Rough figures, taken from calculations and perturbed at random.

For the solute-vacancy binding energy (positive if they attract) for Pd migration by the vacancy mechanism in Ni (Fm-3m, fcc, on Ni's site, paired with a vacancy of Ni), the approximate r2SCAN value is 0.13 eV.
The approximate r2SCAN result for the solute-vacancy binding energy (positive if they attract) of Zn migration by the vacancy mechanism in Nb (Im-3m, bcc, on Nb's site, paired with a vacancy of Nb) is about 0.4 eV.
We consider Ga migration by the vacancy mechanism in Mo (Im-3m, bcc, on Mo's site, paired with a vacancy of Mo), for which the approximate r2SCAN solute-vacancy binding energy (positive if they attract) is about 0.36 eV.
Q: What is the approximate r2SCAN solute-vacancy binding energy (positive if they attract) for the Zr–vacancy pair moving on the Ta sublattice in bcc Ta (Im-3m, no. 229)? A: about 0.49 eV.
Within approximate r2SCAN, the solute-vacancy binding energy (positive if they attract) for the Mg–vacancy pair moving on the Ni sublattice in Ni comes to 0.2 eV.
If you need the solute-vacancy binding energy (positive if they attract) for the Al–vacancy pair moving on the Au sublattice in Au, approximate r2SCAN gives 0.09 eV.
Evaluating the solute-vacancy binding energy (positive if they attract) for Ag migration by the vacancy mechanism in Ir (Fm-3m, fcc, on Ir's site, paired with a vacancy of Ir) with approximate r2SCAN gives about 0.22 eV.
If you need the solute-vacancy binding energy (positive if they attract) for the Re–vacancy pair moving on the Pt sublattice in Pt, approximate r2SCAN gives about 0.2 eV.
Entry for Ta migration by the vacancy mechanism in Ti (P63/mmc, hcp, on Ti's site, paired with a vacancy of Ti): approximate r2SCAN solute-vacancy binding energy (positive if they attract) = about 0.02 eV.
With approximate r2SCAN, the solute-vacancy binding energy (positive if they attract) for the Ti–vacancy pair moving on the Cu sublattice in Cu is 0.04 eV.
When the Re–vacancy pair moving on the Ni sublattice in Ni is treated with approximate r2SCAN, the solute-vacancy binding energy (positive if they attract) is 0.10 eV.
We report the approximate r2SCAN solute-vacancy binding energy (positive if they attract) for Mg migration by the vacancy mechanism in Au (Fm-3m, fcc, on Au's site, paired with a vacancy of Au) as about 0.04 eV.
The solute-vacancy binding energy (positive if they attract) for the Pd–vacancy pair moving on the Mo sublattice in Mo, according to approximate r2SCAN, is about 0.48 eV.
We consider the W–vacancy pair moving on the Au sublattice in Au, for which the approximate r2SCAN solute-vacancy binding energy (positive if they attract) is 0.10 eV.
